Within ML-r²SCAN, monoclinic Ca2YSbO6 [Pc, no. 7] is found to have a hole effective mass of 6 m_0. triclinic Y2CaCr2O8·2H2O [P-1, no. 2] was studied in ML-r²SCAN, where its hole effective mass equals 10 m_0. trigonal Zr3MoS8 [P312, no. 149] (carriers: holes) was studied in ML-HSE06 with spin-orbit coupling where it matters, averaged at 300 K, over all directions, where its HSE06 mean hole effective mass m_h* equals 1.0 m_0. Within ML-r2SCAN+rVV10, KSrLi4Zn2I10Cl [C2] is found to have a hole effective mass of 1.8 m_0. monoclinic P10H4Br2N4S4 [P2_1/c, no. 14] was studied in ML-r2SCAN+rVV10, where its hole effective mass equals 3.2 m_0. rhombohedral LiNbMoS6 [R3, no. 146] was studied in ML-r²SCAN, where its hole effective mass equals 1.6 m_0. Sc(HSO4)2·H2O [P21/c] was studied in ML-r2SCAN+U+rVV10, where its hole effective mass equals 11 m_0. Within ML-r²SCAN, orthorhombic Zn2(AsO4)(OH) [Pmma, no. 51] is found to have a hole effective mass of 2.4 m_0. Within ML-r2SCAN, averaged at 300 K, over all directions, Sn4GeTeSe16 [P-1] is found to have a direction-averaged hole mass of 1.8 m_0. triclinic K2Al4As6C2O25 [P1, no. 1] was studied in ML-r²SCAN, where its hole effective mass equals 14 m_0. orthorhombic CaLu2O4 [Pnma, no. 62] was studied in an ML model of a calculation of effective masses (r2SCAN on HSE06's structure, without spin-orbit coupling), where its direction-averaged hole mass equals 2.5 m_0. K3La3Sb4Te3O25 [P21] was studied in ML-r²SCAN, where its hole effective mass equals 12 m_0.